Throughout this document, values are a machine-learned model's estimates of what the named functional would produce, not calculations or measurements. Some random noise has been added.

In this work, the pairing energy (isolated neutral defects minus neutral pair, positive if bound) for a complex of Sb at a site normally held by S and one W atom adsorbed on the sheet at nearest-neighbour separation in monolayer MoS2 at the ML-predicted HSE06 level is 1.4 eV.
Entry for the B_Ce substitutional defect adjacent to Au occupying one Ce site in CeO2 (Fm-3m): ML-predicted HSE06 neutral-state binding energy = 0.8 eV.
With exchange and correlation described by ML-predicted HSE06, the neutral binding energy (referenced to the two isolated neutral defects, positive if pairing is favoured) for a defect pair in bulk 2H-MoS2 with one Na atom in place of a host Mo atom next to the S vacancy is about 2.43 eV.
ML-predicted HSE06 | Ni on the Mo sublattice with the Cu_i defect as its nearest neighbour in bulk 2H-MoS2 | neutral-pair binding energy | 1.06 eV
In this work, the binding energy (separated minus paired, all defects neutral) for the nearest-neighbour configuration of an interstitial vanadium atom and the Fe interstitial in zinc-blende ZnTe at the ML-predicted HSE06 level is about 2.64 eV.
